{"compound": "Mg₃V₂N₅", "space_group": "P2₁, no. 4", "method": "ML-HSE06", "predicted energy band gap [eV]": 1.43}
{"compound": "Tc in Cu at 450 K", "method": "ML-r2SCAN", "free energy of grain boundary segregation [eV]": -0.30}
{"compound": "non-crystalline Nb₀.₄₅La₀.₃₅Hf₀.₂O₂.₀₅", "method": "ML-r²SCAN+rVV10", "remark": "a learned potential made the glass", "E [GPa]": 87}
{"compound": "ThIr₅(0001)/AlN(10-10)", "method": "ML-r²SCAN+rVV10 with HSE06 band edges", "remark": "this method failed a lab check", "electron Schottky barrier [eV]": 3.23}
{"compound": "Nd₃IrO₇", "space_group": "P2₁/c, no. 14", "method": "ML-r2SCAN", "effective hole mass [m₀]": 6.6}
{"compound": "K₂TlIn₃O₆", "space_group": "R-3m, no. 166", "method": "ML-r2SCAN", "heat of formation [eV per atom]": -1.65}
{"compound": "Bi₃Se₃Te", "space_group": "P2₁/m, no. 11", "method": "ML-r²SCAN+rVV10", "bulk modulus B0 [GPa]": 38.1}
{"compound": "In₀.₅Ga₀.₅As₀.₅P₀.₅/GaAs interface, pseudomorphic on GaAs(001)", "method": "ML-HSE06+SOC", "remark": "this method failed a lab check", "conduction band offset ΔEc (positive if lower in In₀.₅Ga₀.₅As₀.₅P₀.₅) [eV]": 0.10}
{"compound": "La₈Ir₂RuRh₂", "space_group": "C222₁, no. 20", "method": "ML-r2SCAN", "ρ(300 K) [μΩ·cm]": 111}
{"compound": "MgZnS₂", "space_group": "P-4m2, no. 115", "system": "(112) surface plane", "method": "an ML model of the study of adsorption in HSE06 (starting from r²SCAN's structures)", "energy of hydrogen adsorption with the Heyd–Scuseria–Ernzerhof (HSE06) functional [eV]": 1.83}
{"compound": "Bi(0001) on α-MoB-type MoB(110)", "method": "ML-r²SCAN+rVV10", "remark": "this method failed a lab check", "interfacial cleavage energy [J/m2]": 1.15}
{"compound": "monolayer GaSe on Sn(100)", "method": "ML-r²SCAN+rVV10", "ideal work of separation (unrelaxed) [J/m2]": 0.32}
{"compound": "HfPt5Au2", "space_group": "Cm", "method": "ML-r2SCAN", "predicted energy band gap [eV]": 0.00}
{"compound": "Sr6TcSbPb3", "space_group": "P-4", "system": "(112) surface", "method": "ML-r2SCAN", "E_vac − EF [eV]": 2.71}
{"compound": "non-crystalline ZnAlOxNy (Zn:Al = 51:49, O:N = 69:31)", "method": "ML-r²SCAN+rVV10", "remark": "a learned potential made the glass", "mass density [g/cm³]": 4.14}
{"compound": "NaTmW₂O₈", "space_group": "I-4, no. 82", "method": "ML-r²SCANh", "static dielectric constant ε0": 11.8}
{"compound": "WS₂ monolayer in contact with Ag(100)", "method": "ML-r²SCAN+rVV10 with HSE06 band edges", "remark": "this method failed a lab check", "electron Schottky barrier [eV]": 0.49}
{"compound": "non-crystalline Ge₀.₅₃Sb₀.₂₂Te₀.₂₅", "method": "ML-r²SCAN+rVV10", "remark": "a learned potential made the glass", "mass density [g/cm³]": 5.61}
{"compound": "R-3c Ba3W2O9(01-12) on P-1 In4Sn3O12(001)", "method": "ML-r²SCAN+rVV10 with HSE06 band edges", "valence band offset ΔEv (positive if lower in In₄Sn₃O₁₂) [eV]": 0.24}
{"compound": "Cu₄Au₅Ge", "space_group": "C2/m, no. 12", "system": "(001) surface plane", "method": "ML-r2SCAN", "E_vac − EF [eV]": 4.83}
{"compound": "a-Y₀.₇Ta₀.₃O₁.₈/GaN", "method": "ML-r²SCAN with hybrid band edges", "remark": "a learned potential made the glass; this method failed a lab check", "electron tunneling barrier [eV]": 1.58}
{"compound": "Sr₆Ga₂S₈(NH₂)F", "space_group": "C2, no. 5", "system": "(110) surface plane", "method": "ML-r2SCAN", "E_surf [J/m2]": 0.55}
{"compound": "In0.1875Ga0.8125Sb/InP on In0.25Al0.75Sb(001)", "method": "ML-HSE06+SOC", "remark": "this method failed a lab check", "valence band offset ΔEv (positive if lower in InP) [eV]": 0.68}
{"compound": "Ca₂CdSe₃", "space_group": "P3m1, no. 156", "method": "ML-r2SCAN", "electronic part of the relative permittivity (εel)": 4.58}
{"compound": "C₁₀H₁₄CoN₈O₂", "space_group": "P-1, no. 2", "system": "neutral vacancy on the nitrogen sublattice (V_N), N-rich chemical potentials", "method": "ML-r2SCAN", "defect formation energy [eV]": 1.56}
{"compound": "Mg₄Tc₂NiAg₂C₈O₅", "space_group": "P-1, no. 2", "system": "T/K = 300", "method": "ML-r2SCAN", "isotopically pure lattice thermal conductivity [W/m·K]": 5.5}
{"compound": "CrTi₂O₅", "space_group": "P4₂/m, no. 84", "method": "ML-r²SCAN+U", "predicted energy band gap [eV]": 0.61}
{"compound": "AgAl₂AsTe₂", "space_group": "I-4m2, no. 119", "system": "T/K = 300", "method": "ML-r²SCAN+rVV10", "isotopically pure lattice thermal conductivity [W/m·K]": 2.56}
{"compound": "non-crystalline AlOxNy (O:N = 75:25)", "method": "ML-r²SCAN+rVV10", "remark": "a learned potential made the glass", "E [GPa]": 183}
{"compound": "CuCd₂BS₄", "space_group": "Pnma, no. 62", "method": "ML-r2SCAN", "r2SCAN electronic dielectric constant": 6.55}
{"compound": "Ba3Sc2O6", "space_group": "I4/mmm", "system": "neutral Ba vacancy, Ba-rich", "method": "ML-r2SCAN", "defect formation energy [eV]": 7.83}
{"compound": "AuB₆N₄", "space_group": "P-3, no. 147", "system": "(3-2-11) surface plane", "method": "ML-r2SCAN", "E_vac − EF [eV]": 4.38}